LaScO3(010)/Bi(0001) interface
functional: ML-r²SCAN+rVV10
remark: this method failed a lab check
interface separation energy: 0.80 J/m^2

vanadium tungsten cobalt silicide VWCo2Si2 [P21/m, #11], (101) slab
functional: ML-DFT (PBEsol)
electron work function: 4.65 eV

NaAsF6 [R-3m], F vacancy
functional: ML-r²SCAN with HSE06 band edges
remark: further charges may be stable
E(0/+1) - E_VBM: 4.27 eV

K6Ge2O7 [P21/c, #14], F-on-O substitution
functional: ML-hybrid DFT (HSE06)
remark: further charges may be stable
E(0/+1) - E_VBM: 3.56 eV

SrSiP2 [C2/c]
functional: ML-DFT (r2SCAN)
mean κ_lat at 300 K with no phonon–isotope scattering (r2SCAN phonon BTE): 1.71 W m-1 K-1

RbAs3O6 [P-1, #2]
functional: ML-HSEsol
enthalpy of formation: -1.42 eV atom⁻¹

Rb9Fr3Br4Cl6F2 [P212121, #19]
functional: ML-r²SCAN+rVV10
hole effective mass: 10.0 m0

Ru4Ti3HfGeAs3 [R3m, #160]
functional: ML-DFT (r2SCAN)
r2SCAN plasma frequency: 2.08 eV

TcRb2Br5I [I4mm, #107]
functional: ML-hybrid DFT (HSE06)
estimated electronic band gap: 2.31 eV

Zn0.25Cd0.75Se/Cd0.375Mg0.625Se on AlAs0.625Sb0.375(001)
functional: ML-HSE06 with spin–orbit coupling
remark: this method failed a lab check
electron barrier from Zn0.25Cd0.75Se into Cd0.375Mg0.625Se: 0.59 eV

barium strontium calcium oxide Ba17SrCa9O27 [P3m1, #156]
functional: ML-PBE0
enthalpy of formation: -2.65 eV atom⁻¹

bismuth aluminum telluride BiAl2Te4 [I4/m, #87], (321) slab
functional: ML-r²SCAN+rVV10
surface energy σ: 0.38 J/m^2

rubidium cadmium bromide Rb4CdBr6 [R-3c, #167]
functional: ML-hybrid DFT (HSE06)
ion-clamped dielectric constant: 2.82

cadmium gallium telluride Cd3Ga2Te6 [C2, #5]
functional: ML-r²SCAN+rVV10
hole effective mass: 0.56 m0

MgLaZn4 intermetallic [P6/mmm, #191]
functional: ML-DFT (r2SCAN)
estimated electronic band gap: 0.00 eV

zinc aluminum telluride ZnAl2Te4 [R-3m, #166]
functional: ML-DFT (r2SCAN)
incompressibility: 22.7 GPa

CaAl2SiS6 [Cmce]
functional: ML-r²SCAN+rVV10
incompressibility: 37.8 GPa

lanthanum chromium cerium oxide LaCrCeO6 [P-31c, #163]
functional: ML-r²SCAN+U
remark: without LO-TO splitting
maximum zone-center phonon frequency (no LO-TO splitting): 703 cm⁻¹

lithium thallium tantalum sulfide Li2TlTaS4 [I-42m, #121], at 300 K
functional: ML-DFT (r2SCAN)
monoisotopic lattice thermal conductivity: 0.62 W m-1 K-1

C6H13Cl2NO [P-1, #2], neutral vacant O site, O-rich
functional: ML-DFT (r2SCAN)
formation energy E_f: 2.87 eV

(110)-oriented GeS surface [Pnma, #62], from the bulk band edges
functional: ML-r²SCAN+rVV10
ionisation energy: 5.27 eV

barium titanium oxide BaTi4O9 [P4/n, #85]
functional: ML-hybrid DFT (HSE06)
ion-clamped dielectric constant: 3.99

potassium thallium scandium sulfide KTlSc2S4 [P-6m2, #187]
functional: ML-DFT (r2SCAN)
conduction-band effective mass: 1.05 m0

amorphous Si83Y12Al5 oxide
functional: an ML model of a learned potential
mass density (ρ): 2.52 g/cm³

orthorhombic ScAlN2(110) [wurtzite (10-10)] grown on cubic Rb2O(110), coincidence cell 2
functional: ML-r²SCAN+rVV10 with HSE06 band edges
hole barrier from ScAlN2 into Rb2O: 0.19 eV

thallium titanium fluoride Tl2TiF8 [P-1, #2]
functional: ML-DFT (r2SCAN)
conduction-band effective mass: 1.71 m0

silver zinc iron sulfide Ag2ZnFe2S5 [Cm, #8], Co-on-Zn substitution
functional: an ML model of the study of a defect (r²SCAN, against HSE06's band edges)
remark: further charges may be stable
defect formation energy at mid-gap under the most favorable growth conditions: 0.14 eV

monolayer GaS on As(01-12)
functional: ML-r²SCAN+rVV10
ideal work of separation (unrelaxed): 0.29 J/m^2

amorphous Hf61Mg27Zr12 oxide
functional: ML-r²SCAN+rVV10
remark: a learned potential made the glass
formation energy relative to the pure elements: -3.56 eV atom⁻¹

Ga2Zr5P3 [R-3m], neutral P vacancy, P-rich
functional: ML-DFT (r2SCAN)
formation energy E_f: 4.09 eV

PbSrSe2O [Pc, #7]
functional: ML-r²SCAN+rVV10
incompressibility: 38.6 GPa

orthorhombic SiS2(110) grown on rhombohedral BaGeF6(11-20)
functional: ML-r²SCAN+rVV10 with HSE06 band edges
hole barrier from SiS2 into BaGeF6: 3.76 eV